Surrogate-model predictions for materials that may not exist (not calculations).

With ML-r2SCAN meta-GGA, we obtain for a (001) slab of Bi<sub>2</sub>CaPd (space group Cmcm) a work function of 3.97 eV.

With ML-r2SCAN meta-GGA, we obtain for a (11-1) slab of As<sub>2</sub>Cu<sub>3</sub>Ge<sub>4</sub>La<sub>3</sub>Pd<sub>3</sub> (space group Pm) a work function of 3.86 eV.

With ML-r2SCAN meta-GGA, we obtain for the (01-15) surface of Ba3Mg2In7 (space group R-3m) a work function of 3.20 eV.

Calculations on a (11-22) slab of VY (space group P-6m2) with ML-r2SCAN meta-GGA yield a work function of 3.10 eV.

Calculations on a (100) slab of Au<sub>3</sub>HfPd<sub>2</sub> (space group C2/m) with ML-r2SCAN meta-GGA yield a work function of 4.80 eV.

With ML-r2SCAN meta-GGA, we obtain for the (110) surface of TiIr3 (space group Pm-3m) a work function of 4.54 eV.

Calculations on a (10-14) slab of Co<sub>5</sub>Ni<sub>6</sub>Tc<sub>3</sub> (space group R-3m) with ML-r2SCAN meta-GGA yield a work function of 4.58 eV.

With ML-r2SCAN meta-GGA, we obtain for a (331) slab of Heusler Co<sub>2</sub>GaHf a work function of 3.95 eV.